Estimated by a model fitted to DFT

At the estimated HSE06 level, the Ni interstitial as a nearest neighbour of substitutional P on the O site in monoclinic HfO2 (remark: shallow levels aren't counted) shows a ε(+3/+1) referenced to the valence band edge of 2.15 eV.
At the estimated HSE06 level, a complex of Al replacing a C atom and Co substituting for Si in 3C-SiC (remark: shallow levels aren't counted) shows an energy of the +2/+1 transition below the conduction band bottom of 1.91 eV.